At the ML-HSE06 level, the F<sub>i</sub> defect in AlK<sub>2</sub>RbF<sub>6</sub> (space group P2<sub>1</sub>/c) (remark: further charges may be stable) shows a (0/−) CTL above the VBM of 2.66 eV.